Estimated by a model fitted to DFT

{"formula": "hexagonal gallium nitride", "case": "lithium-on-gallium substitution paired with a missing gallium atom", "xc": "ML-predicted DFT-HSE06", "remark": "shallow levels aren't counted", "(+1/0) donor level above the valence band [eV]": 0.72}
{"formula": "rhombohedral lanthanum aluminate", "case": "boron-on-lanthanum substitution paired with a strontium-on-lanthanum substitution", "xc": "ML-estimated DFT-HSE06", "remark": "shallow levels aren't counted", "(-1/-3) transition level above the valence band [eV]": 4.64}
{"formula": "monoclinic zirconia", "sg": "#14", "case": "chlorine-on-oxygen substitution paired with a niobium-on-zirconium substitution", "xc": "ML-estimated DFT-HSE06", "remark": "shallow levels aren't counted", "(0/-1) acceptor level above the valence band [eV]": 4.93}
{"formula": "zincblende gallium antimonide", "sg": "#216", "case": "copper at an interstitial site paired with manganese at an interstitial site", "xc": "estimated DFT-HSE06", "remark": "shallow levels aren't counted", "(+2/+1) double donor level above the valence band [eV]": 0.26}
{"formula": "wurtzite aluminum nitride", "case": "chlorine-on-nitrogen substitution paired with sodium at an interstitial site", "xc": "ML-DFT-HSE06", "remark": "shallow levels aren't counted", "(0/-1) acceptor level above the valence band [eV]": 5.54}
{"formula": "rutile tin dioxide", "case": "selenium-on-oxygen substitution paired with hydrogen at an interstitial site", "xc": "surrogate DFT-HSE06", "remark": "shallow levels aren't counted", "(+5/+3) transition level above the valence band [eV]": 0.23}
{"formula": "cuprite cuprous oxide", "case": "carbon-on-oxygen substitution paired with an iodine-on-oxygen substitution", "xc": "estimated DFT-HSE06", "remark": "shallow levels aren't counted", "(-1/-2) double acceptor level above the valence band [eV]": 1.95}
{"formula": "MgO", "sg": "Fm-3m", "case": "Nb on Mg's site next to Ni on Mg's site", "xc": "surrogate DFT-HSE06", "remark": "shallow levels aren't counted", "(+2/+1) double donor level above the valence band [eV]": 3.61}
{"formula": "C", "sg": "Fd-3m", "case": "Pd on C's site next to interstitial Fe", "xc": "surrogate DFT-HSE06", "remark": "shallow levels aren't counted", "(0/-1) acceptor level above the valence band [eV]": 3.96}
{"formula": "c-silicon", "case": "bismuth on a lattice site paired with tungsten on a lattice site", "xc": "ML-DFT-HSE06", "remark": "shallow levels aren't counted", "(+3/+2) triple donor level above the valence band [eV]": 0.08}
{"formula": "monoclinic hafnium oxide", "case": "tungsten-on-hafnium substitution paired with manganese at an interstitial site", "xc": "surrogate DFT-HSE06", "remark": "shallow levels aren't counted", "(+2/+1) double donor level above the valence band [eV]": 3.02}
{"formula": "fluorite calcium fluoride", "case": "cadmium-on-calcium substitution paired with an yttrium-on-calcium substitution", "xc": "estimated DFT-HSE06", "remark": "shallow levels aren't counted", "(+2/+1) double donor level above the valence band [eV]": 0.84}